| Crystal | Symmetry | Theory | Result |
|---|---|---|---|
| MoAlFeO6 | P42nm | ML-r²SCAN | elastic tensor component C13 148 GPa |
| FeVO2(OH)2 | C2/m | ML-r2SCAN+rVV10 | maximum local moment m_max 3.60 μ_B |